Machine-learning estimates, not calculations

estimated HSE06 run on diamond cubic Si, 1NN complex of one Pd atom in place of a host Si atom with the Si monovacancy (remark: shallow levels aren't counted) finished: -1/-2 level relative to the VBM = 0.82 eV
estimated HSE06 run on wurtzite GaN, Fe on Ga's site next to Hf on Ga's site finished: binding energy with pair and constituents neutral = 1.14 eV
ML-predicted r2SCAN run on LaAlO3, Mn_i, q = +2, rhombohedral finished: migration enthalpy = 1.67 eV
ML-predicted HSE06 run on α-Al2O3, Li on Al's site next to N on O's site finished: energy lowering upon pairing, Li_Al(-1) + N_O(+1) → Li_Al–N_O(0) = 2.34 eV
ML-predicted r2SCAN run on SnO, Nb atom at an interstitial site in charge state +4, tetragonal finished: rate-limiting migration barrier = 1.18 eV
surrogate HSE06 run on wurtzite AlN, substitutional Ga on the Al site and the Ga_N substitutional defect on neighbouring sites (remark: shallow levels aren't counted) finished: location of ε(-1/-2) above the valence band edge = 4.47 eV
surrogate HSE06 run on 4H-SiC, Bi_Si substitution next to fluorine replacing a carbon atom finished: binding energy for all-neutral constituents = 3.12 eV
estimated r2SCAN run on ZrO2 [P21/c], migration of interstitial Ru, monoclinic, charge +2 finished: long-range migration barrier = 3.43 eV